These calculated values have been blurred a little, so none is exact

| Compound | System | Method | Remark | Trap level Et − Ev (2-/0) [eV] |
|---|---|---|---|---|
| A-lanthanum(III) oxide | hydrogen at an interstitial site neighboring germanium on the lanthanum site (H_i–Ge_La) | approximate hybrid DFT (HSE06) | the host may rearrange around Ge_La–H_i(0); the host may rearrange around Ge_La–H_i(-2) | 3.72 |